All values below are estimates from a machine-learned model of what the named method would give, not calculations or measurements. Some random noise has been added.

Checked the ML-predicted r2SCAN+rVV10 relaxed adhesion energy (work per area to split the interface, minimized over which surface keeps the impurity) for the Mo(110)-on-KCl(001) (rock salt structure) interface carrying 10.8 atoms/nm² of B (remark: this method failed a lab check: a work of adhesion's change between two substrates) and got 0.5 J/m2.
Turning to the LaSi2/SiGe(001) interface with B on the Si sublattice (remark: an idealized interface), the ML-predicted r2SCAN interface segregation energy (lowest-energy interface site minus semiconductor bulk site) amounts to -0.76 eV.
ML-predicted r2SCAN puts the dopant segregation energy (positive if the dopant prefers the semiconductor interior to every interface site) for interstitial Na at an interface site in the In/Ge(111) stack (remark: an idealized interface) at -1.5 eV.
The ML-predicted r2SCAN result for the work of separation (relaxed separated slabs minus the joined interface, per unit area, with the impurity on its preferred side) of Pb(001) bonded to FeSi-type RhSi(110) with H at a dose of 8.1e14 cm^-2 in between (remark: not checked against measurements) is 0.4 J/m².
Applied to a complex of the H_O substitutional defect and interstitial C at nearest-neighbour separation in Ga2O3 (C2/m), ML-predicted HSE06 gives the defect binding energy (pair and separate parts all uncharged, positive means bound) as about 1.3 eV.
We consider the H interstitial at the plane of contact between amorphous Dy0.6Hf0.4O1.7 and SiGe3(001) (remark: an idealized interface; a learned potential made the glass), for which the ML-predicted r2SCAN interface segregation energy (lowest-energy interface site minus semiconductor bulk site) is -2.7 eV.
Within the ML-predicted HSE06 approximation, the pair stabilization energy (energy saved by combining two neutral defects into a neutral complex) for the 1NN complex of Ca on the Hf sublattice with Ag on the Hf sublattice in HfZrO4 (Pc) takes the value 0.05 eV.
